Machine-learning estimates, not calculations

surrogate r²SCAN+rVV10 gives face-centered cubic Pt (111) on a hexagonal K3Bi (0001) substrate (remark: this method failed a lab check: work of separation) a work of separation of 1.47 J m⁻².
surrogate r²SCAN+rVV10 predicts that tetragonal InBi (001) on an orthorhombic ScAlO3 (100) substrate (remark: this method failed a lab check: work of separation) has a work of separation of 0.45 J m⁻².
surrogate r²SCAN+rVV10 gives cubic KBr (100) on a cubic HfPdSn (110) substrate a work of separation of 0.54 J m⁻².
surrogate r²SCAN+rVV10 predicts that tetragonal TiAl3 (112) on a hexagonal Nb2GaC (0001) substrate has a work of separation of 4.19 J m⁻².
surrogate r²SCAN+rVV10 predicts that B1 NaI (110) on an orthorhombic YBO3 (100) substrate has a work of separation of 1.08 J m⁻².
surrogate r²SCAN+rVV10 gives Mo (110) deposited on Pb-terminated PbTiO3 (100) (tetragonal perovskite structure) (remark: this method failed a lab check: a work of adhesion's change between two substrates) a work of separation of 1.18 J m⁻².
surrogate r²SCAN+rVV10 predicts that Pnnm NiSb2(010) on Fm-3m HgF2(111) (remark: this method failed a lab check: work of separation) has a work of separation of 1.37 J m⁻².
surrogate r²SCAN+rVV10 gives tetragonal Cu2ZnGeS4 (001) on a cubic BaSe (100) substrate a work of separation of 0.65 J m⁻².
surrogate r²SCAN+rVV10 gives cubic Fe (110) on a zircon TbVO4 (100) substrate (remark: this method failed a lab check: work of separation) a work of separation of 1.43 J m⁻².
surrogate r²SCAN+rVV10 predicts that tetragonal TaP (103) on a hexagonal CuS (0001) substrate has a work of separation of 1.46 J m⁻².
surrogate r²SCAN+rVV10 predicts that Pnma NiSi(001) on Cmcm NbB(001) has a work of separation of 3.99 J m⁻².
surrogate r²SCAN+rVV10 gives cubic Ir (111) on a tetragonal WSi2 (001) substrate a work of separation of 4.77 J m⁻².